A fitted model's guesses for real and hypothetical materials:

Calculations on SrCaFeNbO6 (F-43m, No. 216) (T = 300 K) with ML-r2SCAN+U yield a lattice thermal conductivity κ_pure of isotopically pure material of 2.75 W m⁻¹ K⁻¹.
Calculations on Al2In6Sb4As3P (C2/m, No. 12) (temperature: 300) with ML-r2SCAN yield an average LTC at room temperature excluding isotope scattering, from r2SCAN Boltzmann transport calculations of 9.7 W m⁻¹ K⁻¹.